Estimates, from a fitted model

ML-estimated Debye temperature θ_D [K]:
BaCo<sub>2</sub>Sb<sub>2</sub>: 247
K<sub>2</sub>RbTbP<sub>2</sub>O<sub>8</sub>: 376
Sr3Ga2Sn2: 232
LaGa2Au3: 202
CdCo<sub>2</sub>Se<sub>4</sub>: 254
Bi<sub>2</sub>Nd<sub>2</sub>Sn<sub>3</sub>Te<sub>9</sub>: 163
SbInFeSe<sub>4</sub> (P2<sub>1</sub>/c, No. 14): 184
NiC<sub>6</sub>: 785
ErSn4Au2: 190
Zn<sub>0.84</sub>Co<sub>0.16</sub>Sb<sub>2</sub>Te<sub>4</sub>: 172
Fe<sub>0.9</sub>Cr<sub>0.1</sub>Sb<sub>2</sub>: 312
V<sub>0.02</sub>Fe<sub>6.98</sub>Sb<sub>10</sub>Cl<sub>8</sub>O<sub>18</sub>: 242
ZrO13: 262
CdMoCBr<sub>2</sub>Cl<sub>2</sub>: 142
K<sub>0.69</sub>Ba<sub>0.31</sub>SbO<sub>3</sub>: 484
Mo<sub>0.948</sub>Al<sub>0.9063</sub>N<sub>0.0477</sub>Si<sub>1.098</sub>: 572
Fe<sub>2</sub>MnSn<sub>0.8</sub>Sb<sub>0.2</sub>: 328
Pb0.54Sn0.032Sb0.368Mg0.06Te: 169
BaNi<sub>8</sub>P<sub>4</sub>: 371
PdPb<sub>4</sub>: 130
LuLiW<sub>2</sub>O<sub>8</sub>: 328
W4Re2O8: 350
NdNCu: 344
ZrTiNbVMo: 293
LaGe2Rh3: 395
Tl<sub>2</sub>PdPt: 193
Sr<sub>8</sub>Ga<sub>32</sub>Si<sub>14</sub>: 292
AsPbS: 197
CaGa<sub>2</sub>In: 251
YIn4Pd: 223
HfAlRu: 323
PPt: 266